Estimates from a network trained on simulations for possibly hypothetical materials (not simulated directly):

compound  symmetry  case  method  migration barrier [eV]
Mg2ZrSn2Se8  P2_12_12_1, no. 19  Sn vacancy migration, ion charge: 1, path: the easiest  ML-r2SCAN on a learned potential's paths  0.86
PtAl  P2_13, no. 198  interstitial Al diffusion, path: the easiest  ML-r2SCAN on a learned potential's paths  0.29
Ba2LaOsO6  Fm-3m  Ba migration by the interstitial mechanism, charge: 2, path: the easiest  ML-r2SCAN on a learned potential's paths  0.52
V5Zn3  Cmmm  V migration by the interstitial mechanism, path: the easiest  ML-r2SCAN on a learned potential's paths  0.24
Ba2LaAlO5  P6_3/mmc, no. 194  interstitial Ba diffusion, ion charge: 2, path: the easiest  ML-HSE06 on a learned potential's paths  0.49
CeRu4P12  Im-3, no. 204  interstitial Ce diffusion, ion charge: 2, path: the easiest  ML-r2SCAN on a learned potential's paths  2.03
MgO  Fm-3m, no. 225  O vacancy migration, ion charge: -2, path: the easiest  ML-r2SCAN on a learned potential's paths  2.41
Y3TiC4  Pm-3m, no. 221  C vacancy migration, path: the easiest  ML-r2SCAN on a learned potential's paths  1.58
TaW  Fd-3m  Ta migration by the vacancy mechanism, path: the easiest  ML-r2SCAN on a learned potential's paths  1.25
ordered In0.25Al0.75Sb  P-43m, no. 215  interstitial In diffusion, ion charge: 3, path: the easiest  ML-r2SCAN+rVV10 on a learned potential's paths  0.73
SrCeS3  Pnma, no. 62  interstitial Ce diffusion, ion charge: 1, path: the easiest  ML-r2SCAN on a learned potential's paths  1.02
Y6As5Se  C2/m, no. 12  Y vacancy migration, path: the easiest  ML-r2SCAN on a learned potential's paths  2.71
NaLiMo3O10  Pnma, no. 62  interstitial Li diffusion, ion charge: 1, path: the easiest  ML-HSE06 on a learned potential's paths  0.52
NaSr2(BO3)F2  P-1, no. 2  Na vacancy migration, ion charge: 1, path: the easiest  ML-HSE06 on a learned potential's paths  0.57
Gd3NbO7  C222_1, no. 20  Gd vacancy migration, ion charge: 3, path: the easiest  ML-HSE06 on a learned potential's paths  2.27
Nb2Te3  C2/m, no. 12  interstitial Te diffusion, path: the easiest  ML-r2SCAN+rVV10 on a learned potential's paths  0.23
ZrTi8AuSe16  P-1, no. 2  Au vacancy migration, path: the easiest  ML-r2SCAN on a learned potential's paths  0.93
AuZr2S4  Fd-3m  S migration by the interstitial mechanism, path: the easiest  ML-HSE06 on a learned potential's paths  0.41
Ba3YTi2O9  P-3m1  O migration by the vacancy mechanism, path: the easiest  ML-r2SCAN on a learned potential's paths  0.81
HfTi8PbSi2C6  P21/m  C migration by the vacancy mechanism, path: the easiest  ML-r2SCAN on a learned potential's paths  3.17
FePtGe6  C2/m  Ge migration by the interstitial mechanism, path: the easiest  ML-r2SCAN+rVV10 on a learned potential's paths  0.47
BaBi2O4  C2/m  Ba migration by the vacancy mechanism, charge: 2, path: the easiest  ML-r2SCAN+rVV10 on a learned potential's paths  0.85
MnAl2O(BO3)2  R-3c, no. 167  interstitial Mn diffusion, ion charge: 2, path: the easiest  ML-r2SCAN on a learned potential's paths  1.49
Ba8NiIn2  C2/m  In migration by the interstitial mechanism, path: the easiest  ML-r2SCAN on a learned potential's paths  0.50
Ca5P6  Cmmm, no. 65  interstitial P diffusion, path: the easiest  ML-r2SCAN on a learned potential's paths  0.79
Eu4OBr6  P6_3mc, no. 186  interstitial Eu diffusion, ion charge: 2, path: the easiest  ML-HSE06 on a learned potential's paths  1.94
TbTe3  Cmcm, no. 63  Tb vacancy migration, path: the easiest  ML-r2SCAN+rVV10 on a learned potential's paths  1.90
LaN  Fm-3m, no. 225  interstitial La diffusion, ion charge: 3, path: the easiest  ML-HSE06 on a learned potential's paths  0.78
BiYbS3  R3c, no. 161  interstitial Yb diffusion, ion charge: 3, path: the easiest  ML-HSE06 on a learned potential's paths  1.12
Ga2CoYO6  C2/m, no. 12  O vacancy migration, ion charge: -2, path: the easiest  ML-HSE06 on a learned potential's paths  0.94
Fe7Si  I4/mmm, no. 139  interstitial Si diffusion, path: the easiest  ML-r2SCAN on a learned potential's paths  0.84
Na2Hf3Fe2SnB4O20  P1  Na migration by the interstitial mechanism, charge: 2, path: the easiest  ML-HSE06 on a learned potential's paths  0.44